tetragonal AgMgAsO4 [I-4], at 300 K
functional: ML-r²SCAN
isotopically pure lattice thermal conductivity: 1.7 W/(m K)

trigonal NaZnInF6 [P-31c], at 300 K
functional: ML-r2SCAN+U
isotopically pure lattice thermal conductivity: 2.3 W/(m K)